| crystal | symmetry | case | method | remark | charge-state transition level (+/0) under the CBM [eV] |
|---|---|---|---|---|---|
| orthorhombic HAsO2 (metaarsenious acid) | Pna21 | O interstitial (O_i) | ML-r²SCAN with HSE06 band edges | further charges may be stable | 4.17 |
| monoclinic In2ZnAg2S5 | Cm | vanadium-on-Zn substitution | ML-DFT-HSE06 | further charges may be stable | 0.38 |
| IrF3 | R-3c | S on F's site | ML-r²SCAN with HSE06 band edges | further charges may be stable | 2.80 |
| ZrO2 | Pbca | Ho on Zr's site | ML-r²SCAN with HSE06 band edges | further charges may be stable; 4f levels left out | 4.66 |
| Cs3Sb | Fm-3m | Sr on Cs's site | ML-r²SCAN+rVV10 with HSE06 band edges | further charges may be stable | 0.03 |
| trigonal YF3 (yttrium(III) fluoride) | P-3c1 | Zr-on-Y substitution (Zr_Y) | ML-r²SCAN with HSE06 band edges | further charges may be stable | 2.87 |
| monoclinic TiBa2S4 | P21/m | Cl-on-S substitution (Cl_S) | ML-DFT-HSE06 | further charges may be stable | 0.95 |
| ZnCN2 | I-42d | N on Zn's site | ML-DD-RSH-CAM | further charges may be stable | 4.68 |
| Y8GaAl7O24 | P-1 | interstitial O | ML-r²SCAN with HSE06 band edges | further charges may be stable | 5.89 |
| monoclinic Ga3AsP2 | Cc | Te-on-P substitution (Te_P) | ML-DFT-HSE06 | further charges may be stable | 0.04 |
| monoclinic TaSr2N3 | C2/c | Pr-on-Sr substitution (Pr_Sr) | ML-r²SCAN with HSE06 band edges | further charges may be stable; 4f levels left out | 0.42 |
| monoclinic Ga3LaCaS7 | P21 | Al-on-Ga substitution (Al_Ga) | ML-DFT-HSE06 | further charges may be stable | 3.05 |